Ag1 Nb1 Te6 Ti2 [R$\bar{3}$m] was studied in ML-r²SCAN, where its crystal density equals 6.42 g/cm³.